Estimates, from a fitted model

# ML-estimated bulk modulus K [GPa]; ML-estimated coefficient of linear thermal expansion [ppm/K]
Mg2Tl2W2S9 = 22.4 16.0
BaCuPF (No. 129) = 69 17.1
BaCr2Se4 = 55 11.5
titanium dinitride = 306 7.5
Pd0.469Pt0.201S2 = 34.7 14.5
Pt0.26Pd0.74Se2 = 51 8.1
Tb2Y3V3Fe2O18 = 134 5.6
CeCu2P2 = 96 13.4
LaVS4 = 52 11.3
Tm2P4Pb3O16 (No. 92) = 78 11.2
BaRh = 42.6 15.8
La2In3 = 55 14.3
Gd3Ho2P5 = 90 9.6
BiCrTeSe2 = 41.1 11.9
Bi0.904Nb3.8Ta0.2S8 = 79 10.4
NiH2 (Pmmm) = 141 15.8
YbSe2Sb2 = 48.0 14.5
MnZrN2 = 177 8.7
C3S7.85O0.15 = 10.3 27.0
In2Sn2O7 = 202 8.6
NiNb2S6 = 54 13.6
Ca1.01Fe0.01Si0.98Sn0.98Ge0.03O5 = 121 8.2
Cu1.92O0.96N0.03As0.09 = 104 4.3
GaO2 = 193 6.8
Cs2Nb4O10.95S0.05 = 88 9.0
Hg2Nb2O7 = 133 9.2
LaTeRh2Br7 = 27.6 20.2
Zr4SI6 = 33.1 19.7
NaSrCd2F7 = 69 20.0
La2C2O7 = 90 16.1
Mn2H8S3Re2O12 = 36.8 15.5
PrRu2IO9 = 83 11.7